Within ML-r²SCAN+rVV10, the (10-11) surface of Ba8IrPt3 (R-3m) is found to have a surface energy of 0.42 J/m². monoclinic CuC<sub>4</sub>ONH<sub>7</sub>Cl (C2/m) was studied in ML-r2SCAN meta-GGA, where its formation energy from the elements equals -0.30 eV per atom. Within ML-r²SCAN+U, rhombohedral SrLa<sub>2</sub>LuO<sub>6</sub> (R3) is found to have a K<sub>0</sub> of 107 GPa. amorphous Zr85Ba15 oxynitride with 11% N was studied in ML-r²SCAN+rVV10 (remark: a learned potential made the glass), where its mass density (ρ) equals 5.42 g cm⁻³.